Machine-learning estimates, not calculations

- Cmcm SrSn(010)/P3̄1c Ti₆O(101̄0) stack: surrogate r2SCAN+rVV10 separation work 1.89 J m-2